Surrogate-model predictions

ML-estimated HSE06 run on ZnTe (F-43m), La(i), q = +3, zinc-blende finished: migration barrier = 1.37 eV
estimated HSE06 run on α-quartz SiO2, Cd_Si substitution paired with Sb replacing a Si atom finished: stabilization energy of the pair in Cd_Si(-2) + Sb_Si(+1) → Cd_Si–Sb_Si(-1) = 2.09 eV
surrogate HSE06 run on 4H-SiC, substitutional Sc on the Si site and Nb occupying one C site side by side (remark: shallow levels aren't counted) finished: ε(0/-1) − E_V = 2.98 eV
ML-estimated r2SCAN run on tetragonal ZrO2, diffusing Si interstitials in the +2 charge state finished: energy barrier for diffusion (excluding formation) = 1.78 eV
estimated r2SCAN run on HfO2 (Pca21), I migration by the vacancy mechanism, polar orthorhombic, on O's site, paired with a vacancy of O, charge +1 finished: long-range migration barrier = 3.02 eV
surrogate HSE06 run on α-Al2O3, vacancy on the O sublattice as a nearest neighbour of Sn at a site normally held by Al finished: binding energy for Sn_Al(-1) + v_O(-1) → Sn_Al–v_O(-2) = 2.45 eV
ML-HSE06 run on zinc-blende GaAs, nearest-neighbor pair of a Sc_Ga substitution and silver in place of one gallium atom finished: binding energy (positive if they attract) (Fermi level at the conduction band's bottom) = 0.02 eV
ML-predicted HSE06 run on InGaZnO4 (P2/m), interstitial Cr beside Ti in place of one In atom, an ordered alloy (remark: shallow levels aren't counted) finished: transition level above valence band (+5/+4) = 0.06 eV
estimated HSE06 run on TiO2 (P42/mnm), Ru migration by the interstitial mechanism, rutile, charge +3 finished: rate-limiting migration barrier = 2.09 eV
ML-estimated HSE06 run on 2H-AlN, complex of a Lu atom occupying an Al site and substitutional O on the N sublattice finished: binding energy (positive if they attract) (Lu_Al(0) + O_N(-1) → Lu_Al–O_N(-1)) = 0.92 eV
ML-predicted r2SCAN run on fluorite-type CoSi2, O_Si with a neighbouring V_Si finished: migration barrier = 1.92 eV
surrogate HSE06 run on monoclinic Ga2O3, Na interstitial and the Ag-on-Ga substitution on neighbouring sites (remark: shallow levels aren't counted) finished: ε(+1/0) above the valence band maximum = 1.11 eV
ML-estimated HSE06 run on silicon, Sc_Si-Si_i pair finished: binding energy (positive if they attract) (Sc_Si(0) + Si_i(+2) → Sc_Si–Si_i(+2)) = 1.83 eV
ML-HSE run on zinc-blende Si₀.₅Ge₀.₅ (F-43m), Si-site vanadium complexed with Ge-site Sn, atomically ordered alloy (remark: shallow levels aren't counted) finished: (0/1−) charge transition level above the VBM = 0.68 eV
surrogate HSE06 run on CaF2 (Fm-3m), Y on the Ca sublattice directly beside the K_Ca substitutional defect finished: complex binding energy with E_F at the conduction band's bottom = -0.19 eV
ML-estimated HSE06 run on beta-Si3N4, Sn at a site normally held by Si paired with an interstitial Cr atom at nearest-neighbour distance finished: binding energy of the complex formed via Sn_Si(-2) + Cr_i(0) → Sn_Si–Cr_i(-2) = 0.9 eV